Surrogate-model predictions

Calculations on the Au_Si-Ti_Si pair in c-Si with surrogate HSE06 (remark: shallow levels aren't counted) yield a charge transition level (+1/0) below the conduction band minimum of 0.93 eV.